| formula | symmetry | case | functional | remark | result |
|---|---|---|---|---|---|
| BN | #186 | point defect N_{B} | ML-r²SCAN with HSE06 band edges | further charges may be stable | (0/1+) CTL above the VBM 2.6 eV |
| AgPtSe2 | P21/m | - | ML-r²SCAN+rVV10 | - | bare plasma frequency ωpl 2.6 eV |
| InₓGa₁₋ₓAs (x = 0.875)–AlAs₁₋ₓSbₓ (x = 0.5) heterointerface on a (001) In₀.₂₅Ga₀.₇₅As substrate | - | - | ML-HSE06 + SOC | this method failed a lab check | valence band offset Ev(first layer) − Ev(second layer) 0.1 eV |
| Ru₁₀Sc₉Ta₂Ti₃ | #12 | - | ML-DFT-r2SCAN | - | bare plasma frequency ωpl 3.1 eV |
| AlO₄SiTl | #173 | - | ML-DFT-r2SCAN | - | bulk elastic modulus 53 GPa |
| Ba3Ag3Cu | C2/m | - | ML-DFT-r2SCAN | - | predicted energy band gap 0.0 eV |
| Sr3PdAu2 | Cmmm | - | ML-DFT-r2SCAN | - | bare plasma frequency ωpl 5.0 eV |
| ScAlO3 | Pnma | Ge on Sc's site | ML-r²SCAN with HSE06 band edges | further charges may be stable | (1-/0) CTL above the VBM 4.4 eV |
| As₂Gd₅IO₁₀ | #12 | absolute temperature 300 K | ML-DFT-r2SCAN | - | lattice thermal conductivity κ_pure of isotopically pure material 1.8 W/mK |
| Na2Nd2O(BO3)2 | P21/c | at 300 K | ML-DFT-r2SCAN | - | lattice thermal conductivity κ_pure of isotopically pure material 1.8 W/mK |
| ML PtSe₂ on a Co(101̄0) electrode | - | - | ML-r²SCAN+rVV10 | - | work of adhesion W_adh for rigid separation 1.6 J m⁻² |
| Ca3La6CoSn3S18 | P-1 | - | ML-DFT-HSE06 | - | predicted energy band gap 1.6 eV |
| ML Sb₂Te₃ on a Sn(101) electrode | - | - | ML-r²SCAN+rVV10 | - | work of adhesion W_adh for rigid separation 0.4 J m⁻² |
| Ir₅OW₂ | #38 | - | ML-DFT-r2SCAN | - | ΔEf -0.4 eV atom⁻¹ |
| NiO₆SiW(112̄3) slab | #149 | - | ML-DFT-r2SCAN | - | E_surf 1.0 J m⁻² |
| CdSTe₂Zn₂ | #82 | - | ML-DFT-r2SCAN | - | shear modulus of elasticity 23 GPa |